# Values estimated by a neural network for known or invented materials (not simulated directly)

amorphous Sb30As24Te46 was studied in ML-r²SCAN with HSE06's shift (remark: a learned potential made the glass; this method failed a lab check), where its estimated Tauc gap equals 0.59 eV.

Within ML-r²SCAN with HSE06's shift, melt-quenched amorphous Si₀.₇₅Zr₀.₁₆Ti₀.₀₉O₂ (remark: a learned potential made the glass; this method failed a lab check) is found to have an estimated Tauc gap of 5.05 eV.

Within ML-r²SCAN with HSE06's shift, amorphous Al77Hf13Ti10 oxide (remark: a learned potential made the glass; this method failed a lab check) is found to have an estimated Tauc gap of 4.38 eV.

Within ML-r²SCAN with HSE06's shift, melt-quenched amorphous Zn₀.₇₇W₀.₁₂Si₀.₁₁O₁.₃₅ (remark: a learned potential made the glass; this method failed a lab check) is found to have an estimated Tauc gap of 3.48 eV.

amorphous Hf77Mo23 oxide was studied in ML-r²SCAN with HSE06's shift (remark: a learned potential made the glass; this method failed a lab check), where its estimated Tauc gap equals 3.93 eV.

melt-quenched amorphous Ti₀.₇₁Ta₀.₂₉O₂.₁₅ was studied in ML-r²SCAN with HSE06's shift (remark: a learned potential made the glass; this method failed a lab check), where its estimated Tauc gap equals 4.13 eV.

melt-quenched amorphous As₀.₁₆P₀.₀₆Se₀.₇₈ was studied in ML-r²SCAN with HSE06's shift (remark: a learned potential made the glass; this method failed a lab check), where its estimated Tauc gap equals 1.50 eV.

Within ML-r²SCAN with HSE06's shift, melt-quenched amorphous Zr₀.₅Bi₀.₃₁Ti₀.₁₉O₁.₈₅ (remark: a learned potential made the glass; this method failed a lab check) is found to have an estimated Tauc gap of 3.83 eV.

melt-quenched amorphous Al₀.₇B₀.₁₃Mg₀.₁₂P₀.₀₅O₁.₄₉ was studied in ML-r²SCAN with HSE06's shift (remark: a learned potential made the glass; this method failed a lab check), where its estimated Tauc gap equals 5.78 eV.

Within ML-r²SCAN with HSE06's shift, melt-quenched amorphous Si₀.₂₆Sb₀.₀₆Te₀.₂₉S₀.₃₉ (remark: a learned potential made the glass; this method failed a lab check) is found to have an estimated Tauc gap of 1.42 eV.

Within ML-r²SCAN with HSE06's shift, melt-quenched amorphous silicon barium oxynitride (Ba/(Si+Ba) = 0.11, N/(N+O) = 0.12) (remark: a learned potential made the glass; this method failed a lab check) is found to have an estimated Tauc gap of 5.90 eV.

melt-quenched amorphous Sb₀.₀₇Te₀.₂₈Se₀.₆₅ was studied in ML-r²SCAN with HSE06's shift (remark: a learned potential made the glass; this method failed a lab check), where its estimated Tauc gap equals 0.87 eV.